formula  theory  remark  threshold shift [V]
amorphous SiO2/HfO2 with an oxide layer of 75% Nb and 25% Ac  ML-r2SCAN  a learned potential made the glass; this method failed a lab check; the HfO2 is largely crystalline  -0.29
amorphous SiO2/HfO2 with an oxide layer of 50% Pa and 50% Ti, at 3.6×10¹⁴ cations/cm²  ML-r2SCAN  a learned potential made the glass; this method failed a lab check; the HfO2 is largely crystalline  -0.15
amorphous SiO₂/HfO₂ interface modified by an oxide layer of 75 at.% Nd and 25 at.% Ga on a cation basis  ML-r2SCAN  a learned potential made the glass; this method failed a lab check; the HfO2 is largely crystalline  -0.46
amorphous SiO₂/HfO₂ interface modified by an oxide layer of 50 at.% Ba and 50 at.% Rb on a cation basis  ML-r2SCAN  a learned potential made the glass; this method failed a lab check; the HfO2 is largely crystalline  -1.80
amorphous SiO₂/HfO₂ interface modified by an oxide layer of 50 at.% Mg and 50 at.% Ta on a cation basis  ML-r2SCAN  a learned potential made the glass; this method failed a lab check; the HfO2 is largely crystalline  -0.16
amorphous SiO₂/HfO₂ interface modified by an oxide layer of 75 at.% Ge and 25 at.% W on a cation basis  ML-r2SCAN  a learned potential made the glass; this method failed a lab check; the HfO2 is largely crystalline  -0.16
amorphous SiO₂/HfO₂ interface modified by an oxide layer of 75 at.% Ga and 25 at.% Bi on a cation basis  ML-r2SCAN  a learned potential made the glass; this method failed a lab check; the HfO2 is largely crystalline  -0.16
amorphous SiO2/HfO2 with an oxide layer of 75% La and 25% B  ML-r2SCAN  a learned potential made the glass; this method failed a lab check; the HfO2 is largely crystalline  -0.55